Machine-learning estimates, not calculations

| Compound | Symmetry | Case | Theory | Migration barrier [eV] |
|---|---|---|---|---|
| HfO2 | P21/c | migration of interstitial indium, monoclinic, charge +3 | ML-predicted r2SCAN | 2.35 |